Estimates, from a fitted model

# ML-estimated heat conductivity [W/(cm K)]; ML-estimated formation enthalpy [eV/atom]; ML-estimated melting point [K]; ML-estimated average volume per atom [Å³]; ML-estimated shear modulus [GPa]
S2CuAs 0.0179, -0.27, 767, 19.1, 29.9
Cs6Cr2Cd2Pb3O17 0.0093, -1.62, 1092, 18.9, 17.0
Nb0.832B1.84Si0.16 0.56, -0.66, 2967, 9.1, 200
Ge2As 0.120, -0.03, 895, 22, 34.9
hexagonal Na3Ru2Cl9 (#194) 0.0110, -1.32, 605, 24, 7.6
Si0.92Sn0.08 0.249, -0.01, 1365, 21, 56
Ag3NbS3.35Se0.65 0.0066, -0.52, 1132, 25, 13.0
Ca2La3NbIrO11 0.0147, -3.13, 1970, 13.8, 55
Ir0.1Ru0.9Se2 0.071, -0.55, 1659, 17.5, 93
HfBiSAl2 0.081, -0.68, 1344, 22, 35.6
LiEuSF 0.0272, -2.82, 1491, 17.0, 35.0
Zr1.12Ir0.98As0.09Sb0.81 0.065, -1.01, 2097, 20, 72
TlPt 0.387, -0.19, 1234, 21, 39.0
Sr5SmCu4As14 0.0189, -0.74, 1233, 23, 31.2
orthorhombic Sr5O4Se (#71) 0.0416, -2.91, 2243, 20, 43.0
Rb2Na10HfTe8 0.0079, -1.08, 1062, 34, 9.0
CuZn0.6Ge1.4Se4 0.0178, -0.44, 1026, 23, 23.2
EuBr2 0.0102, -2.38, 1044, 32, 12.5
MgPt2O3 0.111, -1.33, 1774, 11.2, 78
Si3N3.71Mg0.011O0.209 0.354, -1.33, 2235, 11.0, 122
TiBiRh 0.089, -0.58, 1519, 19.8, 46.3
NaEuSiO4 0.0447, -3.12, 1609, 12.8, 45.7
SmNi4Ge 0.151, -0.50, 1576, 14.2, 58
FeGeSe 0.061, -0.31, 1134, 16.8, 43.0